# A fitted model's guesses for possibly hypothetical materials

[ML-HSE06 hybrid DFT] CoC4O4·4H2O (space group C2/c): estimated energy gap = 3.4 eV
[ML-HSE06 hybrid DFT] AuKBr2Cl2 (space group C2/c): estimated energy gap = 2.4 eV
[ML-HSE06 hybrid DFT] ScGeNbO6 (space group Pbcn): estimated energy gap = 4.6 eV
[ML-HSE06 hybrid DFT] OsSrRa2O6 (space group Fm-3m): estimated energy gap = 0.9 eV
[ML-HSE06 hybrid DFT] AgCa2P2 (space group P4bm): estimated energy gap = 0.0 eV
[ML-HSE06 hybrid DFT] YGdH2Br4 (space group P-6m2): estimated energy gap = 4.6 eV
[ML-HSE06 hybrid DFT] CaHBr (space group P4/nmm): estimated energy gap = 4.9 eV
[ML-HSE06 hybrid DFT] TaCaSrN3 (space group R-3m): estimated energy gap = 2.4 eV
[ML-HSE06 hybrid DFT] Pt3LaCaCs4S10 (space group Pmm2): estimated energy gap = 0.0 eV
[ML-HSE06 hybrid DFT] Ba2MnF6 (space group Cmce): estimated energy gap = 5.4 eV
[ML-HSE06 hybrid DFT] Pb2GeO4 (space group Pbam): estimated energy gap = 2.6 eV
[ML-HSE06 hybrid DFT] Si13H7Cl2NbO2 (space group P1): estimated energy gap = 1.8 eV
[ML-HSE06 hybrid DFT] BaGaGeN3 (space group P21): estimated energy gap = 3.4 eV
[ML-HSE06 hybrid DFT] PdAs2S4 (space group R-3m): estimated energy gap = 0.4 eV
[ML-HSE06 hybrid DFT] Cs2Mn2Ga4Pt3Se12 (space group I-42m): estimated energy gap = 1.5 eV
[ML-HSE06 hybrid DFT] C16H10O2S (space group P-1): estimated energy gap = 2.9 eV
[ML-HSE06 hybrid DFT] BiAgTe3 (space group P2_1/m): estimated energy gap = 0.0 eV
[ML-HSE06 hybrid DFT] SnTiO4 (space group P3_121): estimated energy gap = 5.2 eV
[ML-HSE06 hybrid DFT] Ba3ZrTl5F21 (space group P1): estimated energy gap = 3.4 eV
[ML-HSE06 hybrid DFT] Li2Si2Ag2Se2S3 (space group P-31c): estimated energy gap = 2.6 eV
[ML-HSE06 hybrid DFT] Mn6TaO12 (space group R-3): estimated energy gap = 0.0 eV
[ML-HSE06 hybrid DFT] Cu2Ba3Sb2 (space group C2/m): estimated energy gap = 0.0 eV
[ML-HSE06 with spin-orbit coupling] CdNaSbS3 (space group C2/c): estimated energy gap = 2.3 eV
[ML-GW (G0W0@r2SCAN)] Co2In2Se2S3O9 (space group P4_2nm): estimated energy gap = 2.7 eV
[ML-HSE06 hybrid DFT] CoZnCa3O6 (space group R-3c): estimated energy gap = 2.8 eV
[ML-HSEsol] Na4Mg5In2SiP8 (space group P1): estimated energy gap = 2.2 eV
[ML-HSE06 hybrid DFT] C12H7Mo3OS (space group Cc): estimated energy gap = 1.5 eV
[ML-HSE06 hybrid DFT] Ti4Sc2Zr4O19 (space group Pbcn): estimated energy gap = 4.8 eV
[ML-HSE06 hybrid DFT] Y4Sb2O (space group I4/mmm): estimated energy gap = 0.0 eV
[ML-HSE06 hybrid DFT] Au4Ag2Zn3F36 (space group R3c): estimated energy gap = 2.2 eV
[ML-HSE06 hybrid DFT] CuSr2TeSeF2 (space group P-4m2): estimated energy gap = 0.0 eV
[ML-HSE06 hybrid DFT] InMg4PSe4 (space group Cm): estimated energy gap = 2.4 eV